A fitted model's guesses for possibly hypothetical materials:

MoHf$_3$C$_4$ (space group R$\bar{3}$m) by ML-PBEsol => room-temperature resistivity 56 μΩ·cm
PdAl (space group R-3), (10-10) surface by ML-r2SCAN => work function φ 4.63 eV